Surrogate-model predictions

formula, functional, remark, work of separation [J/m²]
neodymium oxysulfide (0001)/tungsten diselenide (0001) interface, ML-r2SCAN+rVV10, -, 0.33
Hf3AlN(001)/Ni3Sn4(001) interface, ML-r2SCAN+rVV10, -, 2.79
Fd-3m YIr2(110) on Fm-3m HfB12(100), ML-r2SCAN+rVV10, -, 4.5
calcium orthostannate (010)/barium nickelate (10-10) interface, ML-r2SCAN+rVV10, -, 1.68
CuPd(110) on N-ended Ta2N(0001) (ε-Fe2N structure), ML-r2SCAN+rVV10, "this method has passed no lab check, and failed one on pairs that react", 2.23
zinc metagermanate (0001)/tetragonal lead titanate (100) interface, ML-r2SCAN+rVV10, -, 1.29
P-6m2 WC(11-20) on P63/mmc NiSb(10-10), ML-r2SCAN+rVV10, -, 2.82
Ti3AlC(100)/TbZn(110) interface, ML-r2SCAN+rVV10, -, 2.8